Surrogate-model predictions for real and hypothetical materials:

When RbBaLiIrBr₇ [P2₁/m] is calculated with ML-r2SCAN+rVV10, the predicted energy band gap is 2.0 eV.
When the ZnSnNb₂O₈(12-3) surface [P2] (from the bulk band edges) is calculated with ML-r2SCAN meta-GGA, the VBM depth below vacuum is 8.1 eV.
When TiHS [P-6m2] is calculated with ML-r2SCAN meta-GGA, the modulus of rigidity is 87 GPa.
We ran ML-r2SCAN meta-GGA on the LiSrSb(001) surface [P4/nmm] and found that its VBM depth below vacuum is 2.6 eV.
When Sc₇V₈TcO₃₂ [C2] is calculated with ML-r2SCANh (remark: without LO-TO splitting), the highest phonon wavenumber at q = 0 (without LO–TO splitting) is 923 1/cm.
When a-Ta₂O₅-In₂O₃-SnO₂ (29.5 mol% Ta₂O₅ and 25.6 mol% In₂O₃, balance SnO₂) is calculated with ML-r2SCAN+rVV10 (remark: a learned potential made the glass), the Young's modulus of elasticity is 109 GPa.
When SrDy2W3O12 [I-4m2] (at 300 K) is calculated with ML-r2SCAN+U, the phonon thermal conductivity of the isotopically pure crystal is 4 W/m-K.
We ran ML-r2SCAN meta-GGA on Pt₁₂In₃Bi [P4/mmm] and found that its predicted energy band gap is 0.0 eV.
We ran ML-r2SCAN meta-GGA on Cs2BaSiO4 [C2/m] and found that its effective hole mass is 6 m0.
We ran ML-HSE06 hybrid DFT on InGa₃Te₄ [P-1] and found that its predicted energy band gap is 1.4 eV.
When the In₀.₂₅Al₀.₅₆₂₅Ga₀.₁₈₇₅As/Al₀.₁₈₇₅Ga₀.₈₁₂₅As₀.₅₆₂₅Sb₀.₄₃₇₅ heterojunction grown on InP(001) is calculated with ML-HSE06 + spin-orbit coupling (remark: this method failed a lab check), the conduction band offset Ec(Al₀.₁₈₇₅Ga₀.₈₁₂₅As₀.₅₆₂₅Sb₀.₄₃₇₅) − Ec(In₀.₂₅Al₀.₅₆₂₅Ga₀.₁₈₇₅As) is 0.0 eV.
We ran ML-r2SCAN meta-GGA on an isolated Pt solute atom in Al [P6₃/mmc] and found that its heat of solution with respect to the pure elemental solute is -2.1 eV.
We ran ML-RPBE on the KAl₂Si₈Sb₃As₂(100) surface [Imm2] and found that its ΔE_S (RPBE) is -1.2 eV.
We ran an ML model of the study of adsorption in HSE06+D4 (starting from r2SCAN's structures) on the Y₃TlN(111) surface [Pm-3m] and found that its ΔE_ads of H (HSE06-D4) is -1.4 eV.
When Rh/Y site exchange in YRh [Pm-3m] (charge: 0) is calculated with ML-r2SCAN meta-GGA, the site-exchange energy for two neighboring atoms is 4.3 eV.
We ran ML-r2SCAN meta-GGA on FeTi on amorphous Al2O3 with 7 O/nm² between them (remark: a learned potential made the glass) and found that its unrelaxed work of separation is 2.7 J/m2.